Neural-network predictions for real and hypothetical materials (not first-principles results):

crystal; functional; remark; hole barrier from the first layer into the second [eV]
GaAs/Zn0.75Cd0.1875Mg0.0625S0.375Se0.625 on GaAs(001); ML-HSE06 + SOC; this method failed a lab check; 1.10
junction between In0.25Al0.75As0.6875P0.3125 and AlAs on GaAs0.4375P0.5625(001); ML-HSE06 + SOC; this method failed a lab check; 0.08
junction between Al0.1875Ga0.8125As0.9375Sb0.0625 and AlGaAs (Al content 31.25%) on GaAs(001); ML-HSE06 + SOC; this method failed a lab check; 0.19
junction between InGaAs (In content 37.5%) and InP on Al0.9375Ga0.0625Sb(001); ML-HSE06 + SOC; this method failed a lab check; 0.43
junction between MgZnO (Mg content 25%) and MgZnO (Mg content 31.25%) on ZnO(0001); ML-HSE06 + SOC; this method failed a lab check; 0.07
Al0.4375Ga0.5625As/InP on In0.5625Al0.4375P(001); ML-HSE06 + SOC; this method failed a lab check; 0.12
junction between ZnCdTe (Zn content 31.25%) and CdMgTe (Cd content 12.5%) on CdTe(110); ML-HSE06 + SOC; this method failed a lab check; 0.63
junction between SiSn (Sn content 3.125%) and Si0.46875Ge0.5Sn0.03125 on GaAs(001); ML-HSE06 + SOC; this method failed a lab check; -0.24
junction between Hg0.6875Cd0.0625Mg0.25S0.6875Te0.3125 and ZnTe on GaSb(001); ML-HSE06 + SOC; this method failed a lab check; -0.36
junction between In0.1875Al0.1875Ga0.625As0.5Sb0.5 and InGaAs (In content 43.75%) on In0.0625Ga0.9375Sb(001); ML-HSE06 + SOC; this method failed a lab check; 0.12
junction between InAs and Ga0.5Al0.5As0.875P0.125 on GaSb(110); ML-HSE06 + SOC; this method failed a lab check; -0.03
junction between In0.3125Ga0.6875As0.75Sb0.25 and In0.25Al0.375Ga0.375As0.1875Sb0.8125 on Al0.625Ga0.375Sb(001); ML-HSE06 + SOC; this method failed a lab check; 0.04